Throughout this document, values are a machine-learned model's estimates of what the named functional would produce, not calculations or measurements. Some random noise has been added.

If you need the relaxed separation work for an overlayer of Ga(010) on wurtzite-structured BeO(11-20) with 12.8 F atoms per square nanometre at the buried interface (remark: not checked against measurements), estimated r²SCAN gives 0.61 J m-2.
Next is an extra S atom between lattice sites at the plane of contact between Cu and Si(100) (remark: an idealized interface), where estimated r²SCAN puts the bulk-to-interface segregation energy at -2.40 eV.
In this work, the relaxed separation work (lower of the values for leaving the impurity on the film or on the substrate) for Cu(001) deposited over 9.2 atoms/nm² of B on HfO2(-111) (baddeleyite type) (remark: not checked against measurements) at the estimated r²SCAN level is 0.8 J m-2.
In estimated HSE06, the binding energy Eb for neutral pair from neutral constituents (positive means attraction) associated with the Mg_Ge–Ga_Ge center in zinc-blende Si0.5Ge0.5 (F-43m, an ordered alloy) is about 0.60 eV.
Q: What is the estimated r2SCAN+rVV10 relaxed separation energy per unit area for a layer of Ru(0001) on a substrate of B-ended aluminium diboride-structured ScB2(11-21) with 6.4 Si atoms per square nanometre sandwiched between them (remark: this method has passed no lab check, and failed one on pairs that react)? A: about 3.60 J m-2.
Estimated HSE06 puts the cumulative binding energy for a single Sn3ZnV defect in diamond cubic Si (Fd-3m) (remark: all defects neutral) at about 4.6 eV.
Property: binding energy (positive if they attract) (between neutral defects); system: the N(i)–S(i) center in diamond-cubic Ge; estimated HSE06 value: about 2.03 eV.
Property: interfacial work of separation; system: an interface holding a sheet density of 6.1e14 Zr atoms per cm² between Nb(110) and C49-structured HfSi2(111) (remark: this method has passed no lab check, and failed one on pairs that react); estimated r2SCAN+rVV10 value: 3.61 J m-2.
In estimated HSE06, the binding energy (neutral pair relative to its separate neutral parts, positive if bound) associated with an adsorbed O atom and the C_W substitutional defect in adjacent positions in the WSe2 monolayer lattice is 1.3 eV.
Modelling interstitial Na where TiAl3 meets Si(111) (remark: an idealized interface) with estimated r²SCAN, one finds that the minimum segregation energy (interface minus semiconductor interior, at the most favourable site) is -2.3 eV.
For the defect in diamond-cubic Ge (Fd-3m) made by adding one Ag atom in an interstitial position to a vacancy decorated with four Zn on adjacent substitutional sites (remark: all defects neutral), the incremental interstitial binding energy at the estimated HSE06 level of theory is 2.8 eV.
For interstitial Al next to interstitial B in beta-Si3N4 (P63/m), the pair binding energy (> 0 is attractive) for neutral defects at the estimated HSE06 level of theory is 2.49 eV.
Our estimated HSE06 estimate of the E_bind for neutral defects (energy cost of separating the pair) for Ag on Si's site next to interstitial Zr in zinc-blende SiGe (F-43m, an ordered alloy) is 2.36 eV.
The value we adopt for the estimated r2SCAN+rVV10 work of adhesion (energy per area to part the interface into relaxed surfaces, leaving the impurity where the energy is lower) of a layer of Ru(0001) on a substrate of rock salt-structured MgO(110) with 9.6e14 atoms/cm² of S sandwiched between them (remark: this method failed a lab check: a work of adhesion's change between two substrates) is about 0.8 J m-2.
[estimated r²SCAN] The interfacial segregation energy (energy at the preferred interface site, taking the semiconductor interior as zero) for Al at an interstitial site located at the Ge(100)/WSi2 boundary (remark: an idealized interface) is about -2.46 eV.
In estimated HSE06, the complex binding energy for neutral pair from neutral constituents (isolated defects minus complex) associated with the S_As–Ta_i pair in aluminum arsenide is 0.5 eV.
The estimated r²SCAN functional places the dopant segregation energy (best interface site relative to the semiconductor interior, negative if the interface is preferred) for an extra Pt atom between lattice sites at the interface of Si(111) with an overlayer of Ru (hcp) (remark: an idealized interface) at -1.63 eV.
With the estimated HSE06 functional, the pairing energy (neutral pair from neutral constituents, positive = bound) for Si-site C adjacent to Ru at an interstitial site in zinc-blende Si₀.₅Ge₀.₅ (chemically ordered alloy) works out to 0.3 eV.
